Estimates for ideal, clean interfaces

compound	functional	remark	result
MnPt(101)/Ir2P(110) interface	ML-r2SCAN+rVV10	-	work of interfacial separation 3.62 J/m^2
CrB4(100)/TiRu(110) interface	ML-r2SCAN+rVV10	-	work of interfacial separation 5.49 J/m^2
Pm-3m ZrIr3(100) on I-42d CuGaS2(110)	ML-r2SCAN+rVV10	this method failed a lab check: work of separation	work of interfacial separation 2.41 J/m^2
R-3m PdCoO2(01-12) on F-43m CdTe(110)	ML-r2SCAN+rVV10	this method failed a lab check: work of separation	work of interfacial separation 0.59 J/m^2
Pm-3m NbO(100) on Pm-3m ZrRh3(100)	ML-r2SCAN+rVV10	-	work of interfacial separation 4.94 J/m^2
Pm-3m SmRh(110) on I-42m Zr3GeO8(001)	ML-r2SCAN+rVV10	this method failed a lab check: work of separation	work of interfacial separation 2.28 J/m^2
HfIr3(111)/FeP2(001) interface	ML-r2SCAN+rVV10	this method failed a lab check: work of separation	work of interfacial separation 4.5 J/m^2
Fm-3m HfC(100) on R-3m RbLaSe2(10-14)	ML-r2SCAN+rVV10	this method failed a lab check: work of separation	work of interfacial separation 0.61 J/m^2
CrB(010)/Ti(0001) interface	ML-r2SCAN+rVV10	-	work of interfacial separation 5.66 J/m^2
I41/amd NbBO4(100) on P-3m1 HfSe2(0001)	ML-r2SCAN+rVV10	-	work of interfacial separation 0.27 J/m^2
Pm-3m LuMg(100) on I41/a CaZnF4(001)	ML-r2SCAN+rVV10	this method failed a lab check: work of separation	work of interfacial separation 2.58 J/m^2
Pm-3m CuAu3(110) on I41md TaP(001)	ML-r2SCAN+rVV10	-	work of interfacial separation 3.8 J/m^2
SrBi2Ta2O9(100)/SiS2(010) interface	ML-r2SCAN+rVV10	-	work of interfacial separation 0.34 J/m^2
Pnma ScAlO3(001) on R-3 MgPdF6(01-12)	ML-r2SCAN+rVV10	-	work of interfacial separation 1.45 J/m^2
IrSi(011)/ThIr5(10-10) interface	ML-r2SCAN+rVV10	-	work of interfacial separation 3.68 J/m^2
TaN(10-10) (P-6m2)/LiBr(100) interface	ML-r2SCAN+rVV10	this method failed a lab check: work of separation	work of interfacial separation 0.23 J/m^2
TiGa3(112)/NaMgF3(010) interface	ML-r2SCAN+rVV10	this method failed a lab check: work of separation	work of interfacial separation 0.76 J/m^2
Pm-3m TiRu(110) on P21/m ZrS3(001)	ML-r2SCAN+rVV10	this method failed a lab check: work of separation	work of interfacial separation 3.04 J/m^2
P3112 V6C5(0001) on P-4m2 CdZnTe2(100) [zincblende (110)]	ML-r2SCAN+rVV10	this method failed a lab check: work of separation	work of interfacial separation 1.42 J/m^2
TbAs(100)/LiI(110) interface	ML-r2SCAN+rVV10	this method failed a lab check: work of separation	work of interfacial separation 0.53 J/m^2
Ti(0001)/YOF(0001)	ML-r2SCAN+rVV10	this method failed a lab check: a work of adhesion's change between two substrates	work of separation (WoS) 0.93 J/m^2
VN(100)/Te(10-10) interface	ML-r2SCAN+rVV10	this method failed a lab check: work of separation	work of interfacial separation 0.74 J/m^2
C2/m Nb6C5(11-1) on P63/mmc MoTe2(0001)	ML-r2SCAN+rVV10	this method failed a lab check: work of separation	work of interfacial separation 1.28 J/m^2
Mg4Ta2O9(0001)/BeO(0001)B interface	ML-r2SCAN+rVV10	-	work of interfacial separation 2.04 J/m^2
TiC(100)/FeSi(100) interface	ML-r2SCAN+rVV10	this method failed a lab check: work of separation	work of interfacial separation 3.9 J/m^2
HgIn(11-20)/CsHgF3(100) interface	ML-r2SCAN+rVV10	this method failed a lab check: work of separation	work of interfacial separation 1.35 J/m^2
Pmmn Cu3Al(100) on I4/mcm TlInSe2(110)	ML-r2SCAN+rVV10	this method failed a lab check: work of separation	work of interfacial separation 1.05 J/m^2
Ag(111)/MoC(10−11)	ML-r2SCAN+rVV10	this method has passed no lab check, and failed one on pairs that react	work of separation (WoS) 2.35 J/m^2
Ta2C(0001)/SrAl4O7(100) interface	ML-r2SCAN+rVV10	this method failed a lab check: work of separation	work of interfacial separation 1.84 J/m^2
P42/mnm IrO2(100) on Im-3 IrSb3(110)	ML-r2SCAN+rVV10	this method failed a lab check: work of separation	work of interfacial separation 2.39 J/m^2
NdCd(110)/Si(110) interface	ML-r2SCAN+rVV10	this method failed a lab check: work of separation	work of interfacial separation 2.58 J/m^2
Lu2WO6(101)/Cu3VS4(110) interface	ML-r2SCAN+rVV10	-	work of interfacial separation 0.96 J/m^2